compound & space group & theory & modulus of rigidity (G) [GPa] \\
\hline
ErNiSn & Pnma & ML-DFT (r2SCAN) & 48.3 \\
Sc5Co2Cu & I4/mcm, No. 140 & ML-DFT (r2SCAN) & 18.5 \\